SrBaSeS (R3m); ML-r2SCAN+rVV10; electron band mass 0.44 m_0
vanadium digermanide contact to cadmium telluride (110); ML-r²SCAN; interface energy per unit area 1.15 J/m²
TiCu₄SiPPd₆ (No. 25); ML-r²SCAN; plasma frequency 3.62 eV
Zr₄GeB₂ (No. 63); ML-r²SCAN; plasma frequency 3.14 eV
NaCd₂GaS₄ (No. 121); ML-r²SCAN; hole effective mass mp* 1.06 m_0
InSnO₃ (No. 162); ML-r2SCAN+rVV10; hole effective mass mp* 0.79 m_0
B–Si–Ti–O glass (23 at.% B, 11.5 at.% Si, 2.6 at.% Ti and 62.8 at.% O); ML-r2SCAN+rVV10 (remark: a learned potential made the glass); per-atom formation energy -2.73 eV atom⁻¹
CaMg₇ (No. 187), (202̄1) slab; ML-r²SCAN; WF 3.48 eV